Estimates from a network trained on simulations for materials that may not exist (not calculations)

Formula, Functional, Remark, Conduction band discontinuity (barrier for electrons) [eV]
a-AlPrO3/single-layer WSe2 stack, ML-r2SCAN with hybrid band edges, a learned potential made the glass; this method failed a lab check; 4f levels left out, 2.5
a-P2Zr2O9/4H-SiC stack, ML-r2SCAN with hybrid band edges, a learned potential made the glass; this method failed a lab check, 2.0
a-Zr0.9Si0.1O2/InSb stack, ML-r2SCAN with hybrid band edges, a learned potential made the glass; this method failed a lab check, 2.8
a-Ga0.7Ta0.3O1.8/4H-SiC stack, ML-r2SCAN with hybrid band edges, a learned potential made the glass; this method failed a lab check, 0.1
a-Zr0.9Ta0.1O2.05/SiGe3 stack, ML-r2SCAN with hybrid band edges, a learned potential made the glass; this method failed a lab check, 1.7
amorphous Ge0.6Zr0.4O2 on 4H-SiC, ML-r2SCAN with hybrid band edges, a learned potential made the glass; this method failed a lab check, 0.5
a-Al0.8Sn0.2O1.6/Si stack, ML-r2SCAN with hybrid band edges, a learned potential made the glass; this method failed a lab check, 0.3
a-Al0.7Ga0.3O0.91N0.39/GaN stack, ML-r2SCAN with hybrid band edges, a learned potential made the glass; this method failed a lab check, 1.3
a-Ge0.8Ti0.2O1.22N0.52/GaN stack, ML-r2SCAN with hybrid band edges, a learned potential made the glass; this method failed a lab check, 1.0
a-Hf0.8Mg0.2O1.31N0.33/SiGe3 stack, ML-r2SCAN with hybrid band edges, a learned potential made the glass; this method failed a lab check, 2.0
amorphous ZrO2 on Ge7Sn, ML-r2SCAN with hybrid band edges, a learned potential made the glass; this method failed a lab check, 2.5
amorphous Ti0.7Y0.3O1.85 on Ge, ML-r2SCAN with hybrid band edges, a learned potential made the glass; this method failed a lab check, 1.5